Machine-learning estimates, not calculations

[estimated HSE06] SiC, N interstitial carrying total charge -2, 3C: hopping barrier for long-range diffusion = 2.22 eV